According to ML-DFT-HSE06, the point defect V_{Sr} in orthorhombic BaSr2PbTe4 (Cmmm) (remark: further charges may be stable) has a donor level (+1/0) above Ev of 0.22 eV. At the ML-DD-RSH-CAM level, interstitial H in HgCd2S3 (Cc) (remark: further charges may be stable) shows a donor level (+1/0) above Ev of 1.92 eV. At the ML-DFT-HSE06 level, the point defect In_{Cd} in tetragonal CdBeTe2 (I-42d) (remark: further charges may be stable) shows a donor level (+1/0) above Ev of 1.87 eV. According to ML-r2SCAN with HSE06 band edges, the point defect V_{O} in double perovskite strontium yttrium tantalate (remark: further charges may be stable) has a donor level (+1/0) above Ev of 4.48 eV. According to ML-DD-RSH-CAM, the point defect V_{O} in tetragonal Sr2NiTiO5 (P4/mmm) (remark: further charges may be stable) has a donor level (+1/0) above Ev of 3.72 eV. At the ML-r2SCAN with HSE06 band edges level, the point defect Sb_{Te} in orthorhombic RuTe2 (ruthenium ditelluride) (Pnnm) (remark: further charges may be stable) shows a donor level (+1/0) above Ev of 0.04 eV. At the ML-r2SCAN with HSE06 band edges level, La on Ba's site in Ba4Nb2O9 (P63/m) (remark: further charges may be stable) shows a donor level (+1/0) above Ev of 4.20 eV. According to ML-r2SCAN with HSE06 band edges, the point defect Te_{i} in orthorhombic SrZn2Te3 (Fdd2) (remark: further charges may be stable) has a donor level (+1/0) above Ev of 0.31 eV. At the ML-DFT-HSE06 level, the point defect H_{i} in monoclinic Y2Mo4O15 (P2_1/c) (remark: further charges may be stable) shows a donor level (+1/0) above Ev of 3.65 eV. According to ML-DFT-HSE06, an Er substitutional on Ag in monoclinic RbAg<sub>3</sub>S<sub>2</sub> (rubidium silver sulfide) (No. 12) (remark: further charges may be stable; 4f levels left out) has a donor level (+1/0) above Ev of 1.14 eV. At the ML-r2SCAN+rVV10 with HSE06 band edges level, the point defect Sr_{Cs} in tetragonal CsAuGeS4 (P4_2/mnm) (remark: further charges may be stable) shows a donor level (+1/0) above Ev of 1.93 eV. According to ML-DFT-HSE06, the point defect F_{O} in triclinic MoB2O6 (P-1) (remark: further charges may be stable) has a donor level (+1/0) above Ev of 2.55 eV. At the ML-DFT-HSE06 level, a Tb atom occupying an Ag lattice site in rhombohedral silver orthoborate (Ag<sub>3</sub>BO<sub>3</sub>) (R-3c) (remark: further charges may be stable; 4f levels left out) shows a donor level (+1/0) above Ev of 2.01 eV. According to ML-DFT-HSE06, the point defect S_{P} in monoclinic IrP2 (iridium diphosphide) (P2_1/c) (remark: further charges may be stable) has a donor level (+1/0) above Ev of 1.12 eV. According to ML-DFT-HSE06, the point defect Y_{Ba} in β-barium pentafluoroaluminate (remark: further charges may be stable) has a donor level (+1/0) above Ev of 8.53 eV. According to ML-DFT-HSE06, the point defect Se_{As} in hexagonal GdZn3As3 (P6_3/mmc) (remark: further charges may be stable) has a donor level (+1/0) above Ev of 0.71 eV. At the ML-r2SCAN with HSE06 band edges level, S on Bi's site in MgBi2S4 (Fd-3m) (remark: further charges may be stable) shows a donor level (+1/0) above Ev of 0.86 eV. At the ML-r2SCAN with HSE06 band edges level, O on N's site in Si2(CN2)N2 (Aea2) (remark: further charges may be stable) shows a donor level (+1/0) above Ev of 2.74 eV. At the ML-DFT-HSE06 level, the point defect H_{i} in monoclinic In3AsP2 (Cc) (remark: further charges may be stable) shows a donor level (+1/0) above Ev of 1.07 eV. According to ML-DFT-HSE06, the point defect Hf_{N} in orthorhombic Ra2PO2N2H (Cmc2_1) (remark: further charges may be stable) has a donor level (+1/0) above Ev of 2.58 eV. According to ML-DFT-HSE06, the point defect Cl_{O} in triclinic AlVO4 (aluminum vanadate) (P-1) (remark: further charges may be stable) has a donor level (+1/0) above Ev of 2.66 eV. According to ML-r2SCAN with HSE06 band edges, the point defect O_{i} in hexagonal AgNdO2 (P6_3/mmc) (remark: further charges may be stable; 4f levels left out) has a donor level (+1/0) above Ev of 0.73 eV. At the ML-r2SCAN with HSE06 band edges level, Cu on Li's site in Li3BS3 (Pnma) (remark: further charges may be stable) shows a donor level (+1/0) above Ev of 0.87 eV. At the ML-DFT-HSE06 level, the point defect Al_{Be} in tetragonal Be2OSe (I-42d) (remark: further charges may be stable) shows a donor level (+1/0) above Ev of 3.77 eV.